Machine-learning estimates, not calculations

## HfSiO4 [I41/amd], nearest-neighbor pair of a vacancy on the hafnium site and substitutional germanium on the silicon sublattice
surrogate HSE06 results
remark: shallow levels aren't counted
transition level above valence band (+2/+1): 0.48 eV

## zinc-blende AlAs, +1 state of Au interstitial
estimated r2SCAN results
diffusion barrier: 0.43 eV

## zinc-blende SiGe [F-43m], In on Ge's site next to Sc on Ge's site, an ordered alloy
estimated HSE06 results
Fermi-level-dependent binding energy at the conduction band's bottom: -0.32 eV

## orthorhombic Si2N2O, P on Si's site next to interstitial Li
ML-estimated HSE06 results
stabilization energy of the pair in P_Si(-1) + Li_i(+1) → P_Si–Li_i(0): 1.96 eV